iridium cobalt antimonide (IrCo₃Sb₄) in P-3m1 was studied in ML-r²SCAN, where its volume equals 17.7 A^3/atom. Within ML-r²SCAN, Mn₃Al₂Co₂Pd₁₀Rh₆ in P6₃mc is found to have a volume of 14.2 A^3/atom. Within ML-r²SCAN, intermetallic WVHf₄ in Pmmn is found to have a volume of 19.8 A^3/atom. Within ML-r²SCAN, In12O17F in Cm is found to have a volume of 13.3 A^3/atom. AlHf5Zr10O29F in P1 was studied in ML-r²SCAN, where its volume equals 11.8 A^3/atom. Within ML-HSE, Ca2BiYO6 in P21/c is found to have a volume of 13.8 A^3/atom. intermetallic La₁₃Rh₂ in P-1 was studied in ML-r²SCAN, where its volume equals 35.5 A^3/atom. Within ML-r2SCAN+rVV10, Th₂P₃S in Pmma is found to have a volume of 21.8 A^3/atom. Within ML-r²SCAN, erbium rhenium hydride (Er₂ReH₆) in Fm-3m is found to have a volume of 9.58 A^3/atom. Within ML-r²SCAN, YFeB in C2/m is found to have a volume of 15.7 A^3/atom. strontium copper selenide (SrCu₂Se₂) in P-4m2 was studied in ML-r²SCAN, where its volume equals 20.7 A^3/atom. Within ML-r²SCAN, intermetallic NbPdCuGa in Amm2 is found to have a volume of 14.6 A^3/atom. titanium gallium boride (Ti₅GaB₈) in R-3m was studied in ML-r²SCAN, where its volume equals 9.52 A^3/atom. Sr2RuO5 in C2 was studied in ML-r²SCAN, where its volume equals 15.0 A^3/atom. Within ML-r²SCAN, gold zinc indium antimonide (Au₇ZnIn₂Sb₂) in I4/mmm is found to have a volume of 22.3 A^3/atom. Within ML-r²SCAN, barium magnesium rhodium germanide (BaMgRhGe₂) in I-4m2 is found to have a volume of 22.2 A^3/atom. Within ML-r²SCAN, intermetallic Ta₄Mo in I4/m is found to have a volume of 17.5 A^3/atom. Within ML-r2SCAN+rVV10, RbYO2 in Pbcm is found to have a volume of 17.1 A^3/atom. intermetallic Pd₅Pt₂Ga₃ in C2/m was studied in ML-r²SCAN, where its volume equals 14.8 A^3/atom. Within ML-r2SCAN+rVV10, europium(III) iodide (EuI₃) in Cmcm is found to have a volume of 38.7 A^3/atom. Mg₃SnS₂F₆ in P-3m1 was studied in ML-r²SCAN, where its volume equals 14.9 A^3/atom. indium selenide (In₃Se) in I4/mmm was studied in ML-r2SCAN+rVV10, where its volume equals 25.9 A^3/atom. Within ML-r²SCAN, BaSrMg₃Zr₃RuRh in I4/mmm is found to have a volume of 26.8 A^3/atom. manganese copper germanide (Mn₄CuGe) in Cmmm was studied in ML-r²SCAN, where its volume equals 13.8 A^3/atom.